orthorhombic RhAl$_{3}$Mn$_{4}$Na$_{4}$O$_{16}$ in Cmcm by ML-r2SCAN -> shear modulus 67 GPa
rhombohedral Sc$_{8}$C$_{4}$O in R$\bar{3}$m by ML-r2SCAN+U -> shear modulus 74 GPa
cubic Sc$_{5}$Gd$_{3}$O$_{12}$ in Ia$\bar{3}$d by ML-r2SCAN -> shear modulus 64 GPa
monoclinic Ba$_{3}$O$_{6}$Hf in Cm by ML-r2SCAN -> shear modulus 30.3 GPa
K2TaSe2 in P63/mmc by ML-r2SCAN+rVV10 -> shear modulus 13.1 GPa
hexagonal Sn$_{3}$Er$_{2}$Si in P6/mmm by ML-r2SCAN -> shear modulus 22.1 GPa
orthorhombic AlNdSrBiSe$_{5}$ in Fmmm by ML-r2SCAN -> shear modulus 21.6 GPa
monoclinic O$_{12}$H$_{8}$FeN$_{4}$S$_{2}$ in C2/c by ML-r2SCAN+rVV10 -> shear modulus 15.0 GPa
tetragonal Sn$_{20}$Zr$_{3}$Y$_{9}$ in I4 by ML-r2SCAN -> shear modulus 41.7 GPa
monoclinic AlThGe in P2$_{1}$/m by ML-r2SCAN -> shear modulus 52 GPa
tetragonal Zr$_{4}$MgC$_{3}$ in I4/mcm by ML-r2SCAN -> shear modulus 91 GPa
orthorhombic LiH$_{2}$PO$_{3}$ in Pnnm by ML-LDA -> shear modulus 16.0 GPa
tetragonal Bi$_{2}$Rh$_{2}$Pr in P4/nmm by ML-r2SCAN -> shear modulus 23.0 GPa
orthorhombic Ru$_{6}$VTi$_{5}$ in Immm by ML-r2SCAN -> shear modulus 118 GPa
cubic Al$_{5}$Ni$_{2}$V in Fm$\bar{3}$m by ML-r2SCAN -> shear modulus 89 GPa
rhombohedral Pd$_{8}$Gd$_{3}$LaSr$_{3}$Ba in R$\bar{3}$m by ML-r2SCAN -> shear modulus 20.3 GPa